At the ML-DFT-r2SCAN level, Ag2Pd(SO4)2 (space group P-1) shows a hole effective mass of 4.3 m_0.
At the ML-DFT-HSE06 level, Rb4Fe2O5 (space group P21/c) shows an electronic contribution to the dielectric constant of 3.10.
At the ML-r2SCAN+rVV10 level, FrNaMgS2 (space group I-4m2) shows a conduction-band effective mass of 0.275 m_0.
At the ML-DFT-r2SCAN level, Ac2PdO4 (space group P4/ncc) (at 300 K) shows an isotopically pure κph of 6.7 W/(m K).
At the ML-DFT-r2SCAN level, the (010) surface of Er3Au7Ga4 (space group C2/m) shows a γ_surf of 1.18 J m⁻².
At the ML-r2SCAN+rVV10 on a learned potential's paths level, indium vacancy hopping in ordered Ga0.25In0.75Sb (space group P-43m) (ion charge: 3, path: the easiest) shows a migration barrier of 1.50 eV.
According to an ML model of a dielectric-dependent hybrid + SOC, NaSbO3/La0.5Bi0.5Al0.25Sc0.75O3 on Ba0.5Sr0.5TiO3(001) (remark: this method failed a lab check) has an Ev(first layer) - Ev(second layer) of -1.47 eV.
According to ML-r2SCAN, over all directions, Cs2LaSmS4 (space group Pmma) has a conduction-band effective mass of 0.57 m_0.